Surrogate-model predictions

cubic gallium nitride (100) covered by ScNiSb (100)
functional: surrogate r²SCAN+rVV10
work of separation: 3.43 J/m²

cubic cadmium sulfide (110) covered by gold (100)
functional: surrogate r²SCAN+rVV10
remark: this method failed a lab check: work of separation
work of separation: 1.04 J/m²